Estimated by a model fitted to DFT

Within ML-predicted HSE06, B on Ge's site next to interstitial C in diamond-cubic Ge (space group Fd-3m) is found to have a neutral binding energy of 1.47 eV.
The nearest-neighbour pair of substitutional Sc on the Al site and Mg on the Al sublattice in θ-Al2O3 was studied in estimated HSE06, where its binding energy of the 0 complex equals 0.21 eV.